ML-r²SCAN+U gives Tl₂MoF₆ in P4₂/mnm a distance to the next conduction band of its spin of 0.2 eV.
ML-r2SCAN gives RhNbNi6 in Pmm2 a highest plasma frequency of 3.5 eV.